Estimated by a model fitted to DFT

* hexagonal boron nitride, Au_{i} diffusion, net charge 0: ML-predicted r²SCAN migration barrier 0.22 eV
* Al2O3 (R-3c), Pd migration by the interstitial mechanism, corundum, charge +3: ML-predicted HSE migration barrier 3.23 eV
* monoclinic hafnium oxide, defect pair of a Nb-on-Hf substitution and a B-on-Hf substitution: ML-HSE binding energy Eb for B_{Hf}^{-} + Nb_{Hf}^{-} -> (B_{Hf}–Nb_{Hf})^{2-} (> 0 is attractive) 0.09 eV
* beta-silicon nitride (P6_3/m, #176), defect pair of a Sc-on-Si substitution and a Ga-on-Si substitution: estimated HSE (remark: shallow levels aren't counted) transition level ε(−/2−) measured from the VBM 1.45 eV
* ZnO (zinc oxide), defect pair of K in an interstitial position and an Al-on-Zn substitution: ML-HSE binding energy Eb for Al_{Zn}^{+} + K_{i}^{+} -> (Al_{Zn}–K_{i})^{2+} (> 0 is attractive) -0.52 eV
* rutile titanium dioxide, defect pair of a N-on-O substitution and a Fe-on-Ti substitution: estimated HSE (remark: shallow levels aren't counted) transition level ε(4+/3+) measured down from the CBM 1.91 eV
* rhombohedral yttrium oxyfluoride, diffusion of the Hf_{Y}-V_{Y} complex, doubly negative: ML-estimated HSE migration barrier 3.3 eV
* orthorhombic nickel monosilicide, diffusion of the Zn_{Si}-V_{Si} complex: estimated r²SCAN migration barrier 1.78 eV
* rhombohedral lithium tantalate, S_{i} diffusion, net charge 0: surrogate r²SCAN migration barrier 0.83 eV
* bixbyite yttrium oxide, Lu_{i} diffusion, triply positive: ML-estimated HSE migration barrier 1.89 eV
* quartz (silica) (P3_221, #154), defect pair of a N-on-O substitution and a Ba-on-Si substitution: estimated HSE binding energy Eb for Ba_{Si}^{+} + N_{O}^{+} -> (Ba_{Si}–N_{O})^{2+} (> 0 is attractive) 3.81 eV
* Si2N2O (Cmc21), Cl on O's site next to interstitial C: ML-HSE binding energy Eb for p-type limit, EF = Ev (> 0 is attractive) -1.59 eV
* GaAs (gallium arsenide), defect pair of a Ta-on-Ga substitution and a Ba-on-Ga substitution: surrogate HSE binding energy Eb for EF = Ev + Eg/2 (> 0 is attractive) 0.65 eV
* rutile germanium dioxide, diffusion of the Fe_{Ge}-V_{Ge} complex, net charge -5: ML-estimated r²SCAN migration barrier 2.47 eV
* A-lanthanum oxide, defect pair of Mn in an interstitial position and a Ge-on-La substitution: estimated HSE binding energy Eb for neutral pair from neutral constituents (> 0 is attractive) 2.12 eV
* baddeleyite (zirconia), defect pair of N in an interstitial position and a Fe-on-Zr substitution: surrogate HSE binding energy Eb for Fe_{Zr}^{2-} + N_{i}^{2-} -> (Fe_{Zr}–N_{i})^{4-} (> 0 is attractive) -0.56 eV
* diamond (carbon), defect pair of substitutional S and substitutional Fe: surrogate HSE binding energy Eb for Fe_{C}^{-} + S_{C}^{-} -> (Fe_{C}–S_{C})^{2-} (> 0 is attractive) 2.69 eV
* bixbyite indium oxide, defect pair of a P-on-O substitution and a Be-on-In substitution: surrogate HSE binding energy Eb for Fermi level at the host's own trapped hole's level (> 0 is attractive) 2.05 eV
* 2H-MoS2 (P63/mmc), interstitial K next to interstitial Na: ML-HSE binding energy Eb for neutral pair from neutral constituents (> 0 is attractive) -0.34 eV
* InGaZnO4 (IGZO) (P2/m, #10), defect pair of a Sr-on-In substitution and a Lu-on-Zn substitution, alloy in an ordered configuration: surrogate HSE (remark: shallow levels aren't counted) transition level ε(+/0) measured from the VBM 0.21 eV
* zinc-blende InP (F-43m), Ga on P's site next to Y on In's site: surrogate HSE binding energy Eb for Ga_{P}^{0} + Y_{In}^{0} -> (Ga_{P}–Y_{In})^{0} (> 0 is attractive) 0.17 eV
* Ge (germanium), defect pair of Cl in an interstitial position and substitutional Cl: ML-predicted HSE (remark: shallow levels aren't counted) transition level ε(+/0) measured from the VBM 0.33 eV
* GaN (gallium nitride), defect pair of a Zr-on-Ga substitution and a Li-on-Ga substitution: ML-estimated HSE (remark: shallow levels aren't counted) transition level ε(0/−) measured from the VBM 0.72 eV
* MgO (Fm-3m), interstitial F next to interstitial O: surrogate HSE binding energy Eb for F_{i}^{-} + O_{i}^{0} -> (F_{i}–O_{i})^{-} (> 0 is attractive) 0.34 eV